Pm-3m YZn(111) on Cmc21 Si2N2O(010) | ML-r2SCAN+rVV10 with HSE06 band edges (remark: this method failed a lab check) | electron barrier 3.30 eV